# A fitted model's guesses for possibly hypothetical materials

crystal & theory & remark & interfacial work of separation [J/m^2] \\
\hline
two-layer AlVSe$_3$ & ML-r²SCAN+rVV10 & this method failed a lab check & 0.269 \\
two-layer Hg$_3$AsSe$_4$I & ML-r²SCAN+rVV10 & this method failed a lab check & 0.314 \\
two-layer NbNiTe$_5$ & ML-r²SCAN+rVV10 & this method failed a lab check & 0.351 \\
two-layer Bi$_2$Te$_2$Se & ML-r²SCAN+rVV10 & this method failed a lab check & 0.294 \\
two-layer Sb$_5$As$_2$Te$_4$ & ML-r²SCAN+rVV10 & this method failed a lab check & 0.367 \\
two-layer PdPS & ML-r²SCAN+rVV10 & this method failed a lab check & 0.440 \\
bilayer GaTe & ML-r²SCAN+rVV10 & this method failed a lab check & 0.232 \\
bilayer MoAg2Se4 & ML-r²SCAN+rVV10 & this method failed a lab check & 0.290 \\